Surrogate-model predictions

surrogate HSE06 predicts that the nearest-neighbour pair of a single Sn atom replacing Al and B substituting for Al in wurtzite AlN (remark: shallow levels aren't counted) has a thermodynamic +1/-1 level above the valence band of 4.27 eV.

surrogate HSE06 gives Pd on C's site next to interstitial H in 3C-SiC (remark: shallow levels aren't counted) a 0/-1 charge-state transition energy above the VBM of 1.71 eV.

ML-predicted HSE06 predicts that Zr occupying one Al site immediately neighbouring Si occupying one O site in rhombohedral LaAlO3 (remark: shallow levels aren't counted) has a transition level above valence band (+7/+5) of 1.75 eV.

ML-estimated HSE06 predicts that Ti on Ga's site next to interstitial Ga in beta-Ga2O3 (C2/m) (remark: shallow levels aren't counted) has a +3/+1 level relative to the VBM of 3.63 eV.

estimated HSE06 gives a complex of a F_i interstitial and a Fe_i interstitial in bixbyite In2O3 (Ia-3) (remark: shallow levels aren't counted) a +1/0 level, VBM-referenced of 2.24 eV.

estimated HSE06 predicts that the 1NN complex of the Cr_i defect with the Y_Ti substitutional defect in anatase TiO2 (remark: shallow levels aren't counted) has a transition level for +1/0 relative to the VBM of 2.81 eV.

ML-predicted HSE06 predicts that the nearest-neighbour configuration of one Sc atom in place of a host Si atom and substitutional Mg on the Si site in α-quartz SiO2 (remark: shallow levels aren't counted) has a thermodynamic charge transition level (0/-1) from the valence band of 2.41 eV.

ML-predicted HSE06 predicts that the nearest-neighbour pair of Li at a site normally held by Al and Nb on the Al sublattice in α-Al2O3 (R-3c) (remark: shallow levels aren't counted) has a transition level above valence band (-1/-2) of 6.06 eV.

surrogate HSE06 gives the 1NN complex of Ag on the Ga sublattice with the Zn_Ga substitutional defect in ZB GaAs (remark: shallow levels aren't counted) a ε(-2/-3) − E_V of 0.95 eV.

ML-estimated HSE06 predicts that Co at an interstitial site next to In occupying one Si site in orthorhombic Si2N2O (remark: shallow levels aren't counted) has an energy of the 0/-1 transition above the valence band top of 5.52 eV.

ML-estimated HSE06 gives an extra C atom between lattice sites next to the Si-on-Hf substitution in monoclinic HfO2 (remark: shallow levels aren't counted) an energy of the +2/+1 transition above the valence band top of 3.27 eV.

ML-HSE06 predicts that a nearest-neighbor pair of an extra, interstitial Co atom and a Si_O substitution in InGaZnO4 (P2/m) (an ordered alloy) (remark: shallow levels aren't counted) has a 0/-1 level relative to the VBM of 2.89 eV.